Surrogate-model predictions

We ran ML-estimated r²SCAN+rVV10 on hexagonal YSi2(10-11) on tetragonal TmOI(001) (remark: this method failed a lab check: work of separation) and found that its ideal work of separation (W_sep) is 0.34 J/m².

When I4/m Ta4N5(001) on P4/mbm Nb3Si2(100) is calculated with ML-estimated r²SCAN+rVV10, the ideal work of separation (W_sep) is 3.62 J/m².